{"compound": "BeY7Li14K7P16", "space_group": "C2/c, monoclinic", "system": "P monovacancy", "method": "ML-HSE", "remark": "further charges may be stable", "(+1/0) charge transition level above the VBM [eV]": 1.11}
{"compound": "Li2Co2NiRh3", "space_group": "P-6m2", "method": "ML-GGA-PBEsol", "elastic shear modulus [GPa]": 71}
{"compound": "La12CoS11O54", "space_group": "P-1, triclinic", "method": "ML-r²SCAN+rVV10", "bulk modulus K [GPa]": 73}
{"compound": "orthorhombic NiGe(001)/cubic V3Sn(100) junction", "method": "ML-r²SCAN+rVV10", "remark": "this method failed a lab check", "work of separation [J m⁻²]": 3.32}
{"compound": "amorphous Y0.46Zr0.35La0.19Ox", "method": "ML-r²SCAN", "remark": "a learned potential made the glass", "εs": 21.8}
{"compound": "amorphous H0.35N0.33Ni0.21C0.11 (2.212 g/cc)", "method": "ML-r²SCAN+rVV10", "remark": "a learned potential made the glass", "Young modulus [GPa]": 113}
{"compound": "praseodymium(III) nitride (331)", "space_group": "Fm-3m, cubic", "system": "from the bulk band edges", "method": "ML-r²SCAN", "remark": "4f levels left out", "valence band maximum below the vacuum level [eV]": 2.74}
{"compound": "V3ScAmO11", "space_group": "P21/c, monoclinic", "method": "ML-r²SCAN+U", "average electron effective mass [m_0]": 21.3}
{"compound": "RbTe2O4", "space_group": "P1, triclinic", "method": "ML-r²SCAN", "heat of formation [eV atom⁻¹]": -1.22}
{"compound": "amorphous As0.48Se0.35Te0.07Ga0.06Si0.04", "method": "ML-HSE", "remark": "a learned potential made the glass", "predicted electronic band gap ignoring tail states [eV]": 1.88}
{"compound": "Al4Ti2C5", "space_group": "R-3m, rhombohedral", "system": "Al/Ti site exchange, charge: 0", "method": "ML-r²SCAN", "swap energy ΔE_swap for two nearby atoms [eV]": 1.86}
{"compound": "orthorhombic SrGd2O4(001)/cubic InSb(110)", "method": "ML-r²SCAN+rVV10 with HSE06 band edges", "remark": "4f levels left out", "valence band offset Ev(SrGd2O4) − Ev(InSb) [eV]": -2.53}